A fitted model's guesses (not simulated directly):

At the ML-r2SCAN meta-GGA level, a neutral V_Sn center in Co₁₇Sn₂ (space group R-3m, no. 166) (Sn-rich limit) shows a change in net magnetisation of 2.11 μB.

At the ML-r2SCAN meta-GGA level, a neutral Te vacancy in PdAsTe (space group P213) (Te-rich) shows a change in net magnetisation of 0.00 μB.

According to ML-r2SCAN+rVV10, a neutral V_Rh center in Nb₂RhIr₅ (space group Pbam, no. 55) (Rh-rich limit) has a change in net magnetisation of 0.00 μB.

At the ML-r2SCAN meta-GGA level, a neutral V_In center in Ca₂Cu₂In (space group C2/c, no. 15) (In-rich limit) shows a change in net magnetisation of -0.01 μB.